- a-Te38Ge31Se16Ga15: ML-r2SCAN+D3 (remark: a learned potential made the glass) E_form -0.12 eV per atom